Neural-network predictions for materials that may not exist (not simulated directly)

LiHfScB4S6O4 in Imma by ML-HSE06 => estimated electronic band gap 2.86 eV
aluminum nitride (000-1)/lanthanum monotelluride interface by ML-r2SCAN with HSE06 band edges (remark: this method failed a lab check) => electron Schottky barrier 2.90 eV
Ga10AuLa2 in No. 139, diffusion of interstitial gallium, path: the easiest by ML-r2SCAN on a learned potential's paths => activation energy for migration 0.44 eV
Pnma molybdenum trioxide (100)/Fm-3m gold (111) interface by ML-r2SCAN+rVV10 (remark: this method failed a lab check) => W_sep 0.56 J m⁻²
Ti2Mg3O7 in No. 126 by ML-PBE0 => estimated electronic band gap 4.90 eV
CoInNb3B3O12 in No. 23 by ML-r2SCAN+U => conduction-band effective mass 5.8 m0
Tb5SbTe5 in C2/m by ML-r2SCAN+rVV10 => formation energy -1.63 eV/atom
Na2ZnZrSeS3 in Cm by ML-r²SCAN => optical dielectric constant calculated with r2SCAN 6.15
Cu8Ti10Mg3Ba2 in No. 12 by ML-r²SCAN => K_0 60 GPa
a-La0.54Hf0.25Al0.21O1.62 by ML-r2SCAN+rVV10 (remark: a learned potential made the glass) => formation energy relative to the pure elements -3.65 eV/atom
Li in Ta at 600 K by ML-r²SCAN => grain-boundary segregation free energy ΔG_seg -0.89 eV
ZrAl2Ni7 in Pmmm by ML-r²SCAN => modulus of rigidity 85 GPa
a-P0.5H0.22O0.17Al0.11 (ρ = 1.718 g/cm³) by ML-r2SCAN+rVV10 (remark: a learned potential made the glass) => Young's modulus 38.6 GPa
(10-10) Ga9In2Se15 surface in No. 159 by ML-r²SCAN => E_vac − E_VBM 5.35 eV
amorphous Mg64Sb36 oxynitride with 11% N by an ML model of a learned potential => dens. 4.06 g/cm³
TlY3S6 in No. 2 by ML-r²SCAN => K_0 62 GPa
sodium nitrate (NaNO3) in No. 221, (100) facet by ML-RPBE => RPBE-calculated hydrogen adsorption energy ΔE_H* 0.19 eV
Fd-3m carbon (110) contacted by R-3m arsenic (0001) by ML-r2SCAN+rVV10 with HSE06 band edges (remark: this method failed a lab check) => electron Schottky barrier 3.89 eV
ReRb2H7 in No. 15 by ML-r²SCAN => conduction-band effective mass 2.72 m0
P-3m1 PtSe2(0001) on C2/c SrAl4O7(100) by ML-r2SCAN+rVV10 (remark: this method failed a lab check) => W_sep 0.30 J m⁻²
Imm2 Cu2SnTe3 (101)/P-4m2 InGaSb2 (100) [zincblende (110)] interface by ML-r2SCAN+rVV10 (remark: this method failed a lab check) => W_sep 0.80 J m⁻²
I41/amd thorium silicate (100)/Pnma PbBi2S4 (001) interface by ML-r2SCAN+rVV10 (remark: this method failed a lab check) => W_sep 0.70 J m⁻²
indium phosphide (110)/nitinol interface by ML-r2SCAN with HSE06 band edges (remark: this method failed a lab check) => electron Schottky barrier 0.23 eV
amorphous SiO2/HfO2 with an oxide layer of 50% Ba and 50% U by ML-r²SCAN (remark: a learned potential made the glass; this method failed a lab check; the HfO2 is largely crystalline) => gate threshold voltage shift -0.599 V
Li3ScSb2O8 in P4332, neutral O vacancy, O-rich by ML-r²SCAN => E_f 3.71 eV
a-Te0.48Sb0.41Ge0.11 by ML-r2SCAN+rVV10 (remark: a learned potential made the glass) => Young's modulus 23.2 GPa
TaTiInO6 in No. 163 by ML-HSE06 => high-frequency dielectric constant ε_∞ 4.70
lanthanum disilicide (LaSi2) in No. 141 by ML-r2SCAN, quasi-harmonic to first order => α_V/3 at 300 K (r2SCAN) 13.5 10⁻⁶/K
(0001) PbGaPd4Nd2 surface in No. 164 by ML-PBEsol => work function 3.15 eV
magnesium (Mg) in No. 166, dilute Ge impurity by ML-r2SCAN+rVV10 => E_sol relative to the pure solute element -0.20 eV
(11-20) AuZr4C3 surface in No. 194 by an ML model of the study of adsorption in HSE06 (starting from r2SCAN's structures) => O adsorption energy (HSE06) -2.45 eV
TlYbS2 in R-3m by ML-r2SCAN+rVV10 => formation energy -1.50 eV/atom